Machine-learning estimates for materials that may not exist (not simulated directly).

ML-r²SCAN+rVV10 predicts that antifluorite-structured Li2O (111) covered by CoAl (110) (remark: this method failed a lab check) has a reversible work per unit area to separate the interface into two free surfaces of 0.55 J/m2.